Values estimated by a neural network for real and hypothetical materials:

## amorphous Al39Zr38La23 oxide
ML-r²SCAN+rVV10 results
remark: a learned potential made the glass
E: 118 GPa

## amorphous Si55Zr45 oxynitride with 10% N
ML-r²SCAN+rVV10 results
remark: a learned potential made the glass
E: 98 GPa

## a-SiC:H (47 at.% Si, 25 at.% C and 28 at.% H, mass density 2.187 g cm⁻³)
ML-r²SCAN+rVV10 results
remark: a learned potential made the glass
E: 114 GPa

## a-Zn–Al–Ti–O (21.1 at.% Zn, 10.5 at.% Al, 10.5 at.% Ti and 57.9 at.% O)
ML-r²SCAN+rVV10 results
remark: a learned potential made the glass
E: 109 GPa

## a-ScTeSe (atomic ratio Sc:Te:Se = 21:37:42)
ML-r²SCAN+rVV10 results
remark: a learned potential made the glass
E: 26 GPa

## a-Ga–Al–Si–B–O–N (18.8 at.% Ga, 12.2 at.% Al, 7 at.% Si, 5.7 at.% B, 31 at.% O and 25.3 at.% N)
ML-r²SCAN+rVV10 results
remark: a learned potential made the glass
E: 143 GPa

## amorphous Si75Ca14Lu11 oxide
ML-r²SCAN+rVV10 results
remark: a learned potential made the glass
E: 69 GPa

## a-C:H (94 at.% C and 6 at.% H, mass density 2.857 g cm⁻³)
ML-r²SCAN+rVV10 results
remark: a learned potential made the glass
E: 586 GPa

## a-Ta–Ti–Ge–Nb–O (16.4 at.% Ta, 7.9 at.% Ti, 4.9 at.% Ge, 1.2 at.% Nb and 69.6 at.% O)
ML-r²SCAN+rVV10 results
remark: a learned potential made the glass
E: 89 GPa

## amorphous La51Mo45P4 oxide
ML-r²SCAN+rVV10 results
remark: a learned potential made the glass
E: 58 GPa

## a-InGaTeSe (atomic ratio In:Ga:Te:Se = 33:15:7:45)
ML-r²SCAN+rVV10 results
remark: a learned potential made the glass
E: 38 GPa

## amorphous Ge27Sb16S35Te22
ML-r²SCAN+rVV10 results
remark: a learned potential made the glass
E: 23 GPa

## a-B–Al–Si–Hf–O (15 at.% B, 9.3 at.% Al, 7.1 at.% Si, 6 at.% Hf and 62.6 at.% O)
ML-r²SCAN+rVV10 results
remark: a learned potential made the glass
E: 73 GPa

## a-Nb–Sn–O (16.5 at.% Nb, 14.1 at.% Sn and 69.4 at.% O)
ML-r²SCAN+rVV10 results
remark: a learned potential made the glass
E: 93 GPa

## a-In–Hf–Ga–O (20.4 at.% In, 14.8 at.% Hf, 1.9 at.% Ga and 63 at.% O)
ML-r²SCAN+rVV10 results
remark: a learned potential made the glass
E: 121 GPa

## amorphous La96Co4 oxynitride with 32% N
ML-r²SCAN+rVV10 results
remark: a learned potential made the glass
E: 68 GPa

## amorphous La35Si35Al30 oxide
ML-r²SCAN+rVV10 results
remark: a learned potential made the glass
E: 84 GPa

## amorphous Si43La32Cu17B8 oxynitride with 20% N
ML-r²SCAN+rVV10 results
remark: a learned potential made the glass
E: 82 GPa

## a-Zn–W–Sn–O (32.9 at.% Zn, 6.3 at.% W, 3 at.% Sn and 57.8 at.% O)
ML-r²SCAN+rVV10 results
remark: a learned potential made the glass
E: 83 GPa

## a-Mg–Hf–Si–O–N (32 at.% Mg, 8.7 at.% Hf, 5 at.% Si, 44 at.% O and 10.3 at.% N)
ML-r²SCAN+rVV10 results
remark: a learned potential made the glass
E: 134 GPa

## a-Al–Hf–O–N (38 at.% Al, 5.2 at.% Hf, 35.8 at.% O and 21 at.% N)
ML-r²SCAN+rVV10 results
remark: a learned potential made the glass
E: 184 GPa

## a-GeTeS (atomic ratio Ge:Te:S = 44:37:19)
ML-r²SCAN+rVV10 results
remark: a learned potential made the glass
E: 27 GPa

## a-Hf–Si–Lu–O (19.9 at.% Hf, 11.1 at.% Si, 2.7 at.% Lu and 66.2 at.% O)
ML-r²SCAN+rVV10 results
remark: a learned potential made the glass
E: 111 GPa

## a-SiN₀.₅₁₅ (mass density 2.512 g cm⁻³)
ML-r²SCAN+rVV10 results
remark: a learned potential made the glass
E: 158 GPa

## a-Al–Si–O (28.1 at.% Al, 9.9 at.% Si and 62 at.% O)
ML-r²SCAN+rVV10 results
remark: a learned potential made the glass
E: 128 GPa

## CoHfB metallic glass (atomic ratio Co:Hf:B = 81:5:14)
ML-r²SCAN results
remark: a learned potential made the glass; the modulus is about 15% above a fully relaxed glass's
E: 165 GPa

## a-Ga–Zn–O (22.6 at.% Ga, 21.7 at.% Zn and 55.7 at.% O)
ML-r²SCAN+rVV10 results
remark: a learned potential made the glass
E: 98 GPa

## a-InTeS (atomic ratio In:Te:S = 5:89:6)
ML-r²SCAN+rVV10 results
remark: a learned potential made the glass
E: 20 GPa

## a-Hf–Al–Ba–O (22.5 at.% Hf, 10.1 at.% Al, 3.6 at.% Ba and 63.8 at.% O)
ML-r²SCAN+rVV10 results
remark: a learned potential made the glass
E: 128 GPa

## a-Y–Sn–O–N (23.5 at.% Y, 16.3 at.% Sn, 45.2 at.% O and 15.1 at.% N)
ML-r²SCAN+rVV10 results
remark: a learned potential made the glass
E: 112 GPa

## amorphous B66Ba34 oxide
ML-r²SCAN+rVV10 results
remark: a learned potential made the glass
E: 43 GPa

## amorphous Si78N9H13 at 2.344 g/cm³
ML-r²SCAN+rVV10 results
remark: a learned potential made the glass
E: 111 GPa